Estimates from a network trained on simulations for materials that may not exist (not first-principles results)

Formula; Space group; Case; Method; Remark; Result
Ge (111)/CaGe interface; -; -; ML-DFT-r2SCAN; -; interface energy E_int 0.53 J/m2
monoclinic Br₈Pb₃Rb₂; No. 12; -; ML-r²SCAN+rVV10; -; valence-band hole effective mass 4.4 m0
tetragonal indium phosphate; No. 80; (110) surface; ML-DFT-r2SCAN; -; VBM depth below vacuum 8.04 eV
AlAs (001)/ZrW₂ interface; -; -; ML-r²SCAN with HSE06 band edges; this method failed a lab check; Ec − EF at the interface 0.69 eV